# Output of a DFT surrogate

Q: What does ML-r2SCAN+rVV10 give for BaS(100)/cubic C(100)?
A: The interface dipole is -2.73 eV.

Task: estimate the ML-r2SCAN+rVV10 result for SrTiN2(001)/PtS2(0001).
Answer: interface dipole -2.55 eV

Q: What does ML-r2SCAN+rVV10 give for Ca3BiN(100)/MgF2(101)?
A: The interface dipole is -1.00 eV.

Q: What does ML-r2SCAN+rVV10 give for R-3m RbLuSe2(10-11) on P-421m BaS3(001)?
A: The interface dipole is -1.14 eV.

Task: estimate the ML-r2SCAN+rVV10 result for Zr3O(10-11)/PbS(111).
Answer: interface dipole -0.14 eV

Task: estimate the ML-r2SCAN+rVV10 result for YIr2(111)/BeO(0001)A.
Answer: interface dipole 0.22 eV

Q: What does ML-r2SCAN+rVV10 give for Fd-3m Ge(110) on Pm-3m SrTiO3(110)?
A: The interface dipole is 0.92 eV.

Task: estimate the ML-r2SCAN+rVV10 result for NiGe(001)/PbSe(110).
Answer: interface dipole 0.44 eV

Task: estimate the ML-r2SCAN+rVV10 result for Ta2O5(100)/Te2O5(100).
Answer: interface dipole -0.43 eV

Task: estimate the ML-r2SCAN+rVV10 result for LaNbO4(010)/Nb2O5(100).
Answer: interface dipole -1.07 eV

Q: What does ML-r2SCAN+rVV10 give for Hf(10-10)/MoSe2(0001)?
A: The interface dipole is -0.60 eV.

Q: What does ML-r2SCAN+rVV10 give for NaErS2(10-11)/MgAl2O4(100)?
A: The interface dipole is -1.56 eV.

Task: estimate the ML-r2SCAN+rVV10 result for Pb3O4(100)/c-BN(100).
Answer: interface dipole -0.34 eV

Task: estimate the ML-r2SCAN+rVV10 result for C2/c SnNb2O6(100) on Pm-3m SrTiO3(100), fit 2.
Answer: interface dipole -0.10 eV

Q: What does ML-r2SCAN+rVV10 give for RbO(011)/ZnTiO3(0001)?
A: The interface dipole is -2.49 eV.

Task: estimate the ML-r2SCAN+rVV10 result for LaOCl(001)/RuAl2(001).
Answer: interface dipole -0.46 eV